Machine-learning estimates, not calculations

[ML-estimated HSE06] 3C-SiC, nearest-neighbour configuration of Ag substituting for C and As occupying one C site: complex binding energy, Ag_C(-1) + As_C(+1) → Ag_C–As_C(0) = 0.6 eV
[ML-predicted HSE06] Hf0.5Zr0.5O2 in hafnia's polar orthorhombic form, with Hf and Zr in alternate (001) planes, first-neighbour pair formed by one P atom in place of a host Hf atom and one Na atom in an interstitial position: binding energy of the neutral pair = 2.18 eV
[estimated HSE06] monoclinic HfO2, N on O's site next to Sc on Hf's site: energy released by the reaction N_O(+5) + Sc_Hf(0) → N_O–Sc_Hf(+5) = 1.49 eV
[surrogate HSE06] MgO (Fm-3m), Ge_Mg-Cr_i pair: neutral binding energy = 1.2 eV
[surrogate HSE06] bixbyite Y2O3, nearest-neighbor pair of a Nb_Y substitution and beryllium on the yttrium site: binding energy (positive if they attract) (Be_Y(-1) + Nb_Y(+1) → Be_Y–Nb_Y(0)) = 0.67 eV
[estimated HSE06] wurtzite AlN, nearest-neighbour configuration of the Co interstitial and Li occupying one Al site: pair binding energy (Li_Al(-1) + Co_i(+2) → Li_Al–Co_i(+1)) = 2.8 eV
[ML-HSE06] corundum (Al2O3), nearest-neighbour pair of a single Cl interstitial and the Ba_Al substitutional defect: binding energy (positive if they attract) (Ba_Al(+1) + Cl_i(+1) → Ba_Al–Cl_i(+2)) = 0.76 eV
[ML-estimated HSE06] zinc-blende SiGe (F-43m), complex of Nb at a Ge site and O replacing a Ge atom, an ordered alloy: binding energy (positive if they attract) (Nb_Ge(+1) + O_Ge(0) → Nb_Ge–O_Ge(+1)) = 0.81 eV